formula; theory; remark; energy of formation [eV atom⁻¹]
Si-Al-La-O-N glass (cation ratio Si:Al:La = 50:36:14, N/(N+O) = 0.35); ML-r2SCAN meta-GGA; a learned potential made the glass; -2.4
Si–As–Sb–Se glass (33 at.% Si, 26 at.% As, 15 at.% Sb and 26 at.% Se); ML-r2SCAN+D3; a learned potential made the glass; -0.1
SiLaYOx glass (Si:La:Y = 88:9:3); ML-r2SCAN meta-GGA; a learned potential made the glass; -3.0
Ge–As–S glass (11 at.% Ge, 53 at.% As and 36 at.% S); ML-r2SCAN+D3; a learned potential made the glass; 0.0
SiLaAlOx glass (Si:La:Al = 62:35:3); ML-r2SCAN meta-GGA; a learned potential made the glass; -3.2
non-crystalline Ga–Si (67 at.% Ga and 33 at.% Si); ML-r2SCAN+D3; a learned potential made the glass; -0.5
Si-La-Ti-O-N glass (cation ratio Si:La:Ti = 61:29:10, N/(N+O) = 0.32); ML-r2SCAN meta-GGA; a learned potential made the glass; -2.5
Ge–As–Se glass (20 at.% Ge, 18 at.% As and 62 at.% Se); ML-r2SCAN+D3; a learned potential made the glass; -0.1
amorphous Sb27Si16Te46S11; ML-r2SCAN+D3; a learned potential made the glass; -0.1
amorphous Ge17Si6Se77; ML-r2SCAN+D3; a learned potential made the glass; -0.1
Si-Mg-Sr-O-N glass (cation ratio Si:Mg:Sr = 57:33:10, N/(N+O) = 0.33); ML-r2SCAN meta-GGA; a learned potential made the glass; -2.3
amorphous Al48Mg37Si15 oxide; ML-r2SCAN meta-GGA; a learned potential made the glass; -3.0
SiYMgOx glass (Si:Y:Mg = 76:15:9); ML-r2SCAN meta-GGA; a learned potential made the glass; -3.0
Ge–As–Te–Se glass (15 at.% Ge, 27 at.% As, 49 at.% Te and 9 at.% Se); ML-r2SCAN+D3; a learned potential made the glass; 0.1
Ga–Ge–P glass (44 at.% Ga, 32 at.% Ge and 24 at.% P); ML-r2SCAN+D3; a learned potential made the glass; -0.5
Si-La-Mg-O-N glass (cation ratio Si:La:Mg = 72:15:13, N/(N+O) = 0.21); ML-r2SCAN meta-GGA; a learned potential made the glass; -2.6
SiSrMgOx glass (Si:Sr:Mg = 79:16:5); ML-r2SCAN meta-GGA; a learned potential made the glass; -3.0
Al-Mg-O-N glass (cation ratio Al:Mg = 94:6, N/(N+O) = 0.29); ML-r2SCAN meta-GGA; a learned potential made the glass; -2.5
amorphous Sb25Si7Se32Te36; ML-r2SCAN+D3; a learned potential made the glass; -0.1
SiAlTaOx glass (Si:Al:Ta = 52:44:4); ML-r2SCAN meta-GGA; a learned potential made the glass; -3.0
Y-Si-La-O-N glass (cation ratio Y:Si:La = 42:38:20, N/(N+O) = 0.4); ML-r2SCAN meta-GGA; a learned potential made the glass; -2.7
Al–As–Sb–S glass (17 at.% Al, 20 at.% As, 34 at.% Sb and 29 at.% S); ML-r2SCAN+D3; a learned potential made the glass; -0.4
amorphous As53Sr47 oxynitride with 9% N; ML-r2SCAN meta-GGA; a learned potential made the glass; -2.4
YSiAlOx glass (Y:Si:Al = 51:35:14); ML-r2SCAN meta-GGA; a learned potential made the glass; -3.4